These calculated values have been blurred a little, so none is exact

Crystal	Case	Functional	E_bind (positive = bound) for neutral defects [eV]
elemental silicon	As on a lattice site adjacent to Pt on a lattice site	approximate HSE06 hybrid DFT	1.36